Surrogate-model predictions

surrogate r2SCAN+rVV10 predicts that orthorhombic BaPdS₂(110) covered by orthorhombic Pt₂Ge₃(100) (remark: this method failed a lab check: work of separation) has a work of separation W_sep of 1.13 J m-2.
surrogate r2SCAN+rVV10 predicts that rhombohedral NaInSe₂(10-14) covered by orthorhombic P₂O₅(100) has a work of separation W_sep of 0.24 J m-2.
surrogate r2SCAN+rVV10 predicts that cubic YP(100) covered by tetragonal CuAl₂(110) has a work of separation W_sep of 1.6 J m-2.
surrogate r2SCAN+rVV10 predicts that hexagonal PtSn(10-11) covered by cubic YPt₃(110) has a work of separation W_sep of 3.27 J m-2.
surrogate r2SCAN+rVV10 gives hcp Os(0001) covered by cubic Fe(110) a work of separation W_sep of 5.81 J m-2.
surrogate r2SCAN+rVV10 predicts that orthorhombic PdGe(011) covered by hcp Lu(0001) has a work of separation W_sep of 3.69 J m-2.
surrogate r2SCAN+rVV10 predicts that cubic RuAl(111) covered by cubic VN(100) has a work of separation W_sep of 3.04 J m-2.
surrogate r2SCAN+rVV10 predicts that rhombohedral Ga₂O₃(01-12) covered by tetragonal Ba₄As₂O(001) has a work of separation W_sep of 1.15 J m-2.
surrogate r2SCAN+rVV10 gives Ti(0001) on an YAlO₃(001) substrate (remark: this method failed a lab check: a work of adhesion's change between two substrates) a work of separation W_sep of 2.55 J m-2.
surrogate r2SCAN+rVV10 gives orthorhombic HfTe₅(010) covered by cubic LaH₂(111) a work of separation W_sep of 1.41 J m-2.
surrogate r2SCAN+rVV10 predicts that P-3m1 BaMg2Sb2(0001) on R-3m UO2F2(0001) has a work of separation W_sep of 0.65 J m-2.
surrogate r2SCAN+rVV10 predicts that β-Ag₂MoO₄(110) covered by cubic ZrN(100) (remark: this method failed a lab check: work of separation) has a work of separation W_sep of 2.83 J m-2.
surrogate r2SCAN+rVV10 gives fcc Ni(100) covered by orthorhombic Fe₃Al₂Si₄(010) a work of separation W_sep of 4.49 J m-2.
surrogate r2SCAN+rVV10 gives Fm-3m Pt(110) on Fd-3m Ag2MoO4(110) (remark: this method failed a lab check: work of separation) a work of separation W_sep of 1.86 J m-2.
surrogate r2SCAN+rVV10 gives R-3m NaInS2(10-14) on Fm-3m Rb2Se(110) a work of separation W_sep of 0.46 J m-2.
surrogate r2SCAN+rVV10 predicts that orthorhombic GeAsSe(001) covered by cubic HfC(100) (remark: this method failed a lab check: work of separation) has a work of separation W_sep of 0.52 J m-2.
surrogate r2SCAN+rVV10 gives cubic ZrMo₂(100) covered by bcc W(111) a work of separation W_sep of 5.43 J m-2.
surrogate r2SCAN+rVV10 predicts that monoclinic Ni₃Sn₄(20-1) covered by bcc Ta(100) has a work of separation W_sep of 3.56 J m-2.
surrogate r2SCAN+rVV10 predicts that tetragonal Mn₃Ga(001) covered by tetragonal VNi₃(001) has a work of separation W_sep of 4.36 J m-2.
surrogate r2SCAN+rVV10 predicts that Fd-3m LiZn(111) on Cmcm ZrGe2(021) has a work of separation W_sep of 1.55 J m-2.
surrogate r2SCAN+rVV10 predicts that cubic Rb₂PtCl₆(100) covered by orthorhombic Pt₂Ge₃(201) (remark: this method failed a lab check: work of separation) has a work of separation W_sep of 0.33 J m-2.
surrogate r2SCAN+rVV10 gives palmierite-type Ba₃P₂O₈(0001) covered by orthorhombic CaAg(001) (remark: this method failed a lab check: work of separation) a work of separation W_sep of 0.66 J m-2.
surrogate r2SCAN+rVV10 gives rhombohedral Ni₃Se₂(10-11) covered by cubic VN(100) a work of separation W_sep of 1.22 J m-2.
surrogate r2SCAN+rVV10 predicts that Fm-3m Ca(111) on R-3m B13C2(01-12) has a work of separation W_sep of 3.02 J m-2.